Estimated by a model fitted to DFT

1. interface between antimony(0001) and BaO-terminated barium zirconate (001): ML-predicted r2SCAN+rVV10 (remark: this method failed a lab check: a work of adhesion's change between two substrates) work of separation W_sep 0.33 J m-2
2. molybdenum disilicide (101)/sodium(110) stack: ML-predicted r2SCAN+rVV10 work of separation W_sep 1.51 J m-2
3. tungsten mononitride (10-10)/orthorhombic strontium zirconate (001) stack: ML-predicted r2SCAN+rVV10 (remark: this method failed a lab check: work of separation) work of separation W_sep 1.42 J m-2
4. YIr2(111)/TiIr3(111) stack: ML-predicted r2SCAN+rVV10 work of separation W_sep 4.53 J m-2
5. tantalum(110)/tantalum monoboride (111) stack: ML-predicted r2SCAN+rVV10 work of separation W_sep 5.23 J m-2
6. PdCu3(100)/niobium(110) stack: ML-predicted r2SCAN+rVV10 work of separation W_sep 4.02 J m-2
7. tantalum(V) nitride (001)/tribarium silicate (110) stack: ML-predicted r2SCAN+rVV10 work of separation W_sep 2.21 J m-2
8. Fd-3m Ti2C(100) on R-3m Ti8C5(01-12): ML-predicted r2SCAN+rVV10 work of separation W_sep 4.56 J m-2
9. YAg(100)/silver(111) stack: ML-predicted r2SCAN+rVV10 work of separation W_sep 2.42 J m-2
10. P-6m2 WC(10-10) on Pm-3m RbCaF3(100): ML-predicted r2SCAN+rVV10 (remark: this method failed a lab check: work of separation) work of separation W_sep 0.38 J m-2
11. rhenium(0001)/hafnium oxide (001) (Pbca) stack: ML-predicted r2SCAN+rVV10 (remark: this method failed a lab check: work of separation) work of separation W_sep 1.84 J m-2
12. niobium(100)/thallium chloride (110) stack: ML-predicted r2SCAN+rVV10 (remark: this method failed a lab check: work of separation) work of separation W_sep 1.38 J m-2
13. Pm-3m TiRu(110) on Fm-3m LaS(100): ML-predicted r2SCAN+rVV10 work of separation W_sep 2.09 J m-2
14. hafnium carbide (100)/rhodium(III) oxide (100) stack: ML-predicted r2SCAN+rVV10 (remark: this method failed a lab check: work of separation) work of separation W_sep 2.53 J m-2
15. Fm-3m ScS(100) on Pm-3m TmIn3(110): ML-predicted r2SCAN+rVV10 work of separation W_sep 1 J m-2
16. P4/mmm FeNi(001) on Pm-3m Ni3Si(111): ML-predicted r2SCAN+rVV10 work of separation W_sep 4.4 J m-2